Output of a DFT surrogate (not simulated directly).

According to ML-r2SCAN on a learned potential's paths, interstitial Ti diffusion in TiMnAs2 in No. 164 (path: the easiest) has a migration barrier of 0.93 eV.
According to ML-r2SCAN+rVV10, amorphous La50Ti18Se32 (remark: a learned potential made the glass) has a formation energy of -1.09 eV/atom.
At the ML-r2SCAN+rVV10 level, LiAlPo2 in No. 122 shows a mean electron effective mass of 0.171 m_e.
At the ML-r2SCAN with HSE06's shift level, a-Si24.6Ca15.7O48.9N10.7 (remark: a learned potential made the glass; this method failed a lab check) shows an estimated Tauc gap of 5.61 eV.
According to ML-r²SCAN, the (10-11) surface of TaNb2Si2 in R-3m has a surface energy of 2.27 J/m2.
At the ML-r2SCAN+rVV10 level, amorphous Sb31Ge14Te55 (remark: a learned potential made the glass) shows a formation energy of 0.04 eV/atom.
At the ML-r2SCAN with HSE06 band edges level, Be at the Al position (Be_Al) in MgAl2O4 in No. 227 (defect formation energy minimized over growth conditions) (remark: further charges may be stable) shows a formation energy with Fermi level in mid gap of 1.42 eV.
According to ML-r2SCAN+rVV10, a-Al23.2Si11.2Y8.6O30.8N26.2 (remark: a learned potential made the glass) has a density of 3.56 g/cm³.
According to ML-r²SCAN, a-Al14.7Hf11.7Bi5.5Ti4.8O63.3 (remark: a learned potential made the glass) has a static dielectric constant of 16.8.
According to ML-HSEsol, K2Se2 in Pbam has an electronic permittivity of 3.86.
According to ML-r2SCAN+U and HSE06, RbAl3In3Co7CuO20 in No. 4 has a static dielectric constant of 10.2.
At the ML-HSE level, AcSeI in Pmmn shows an estimated band gap of 3.67 eV.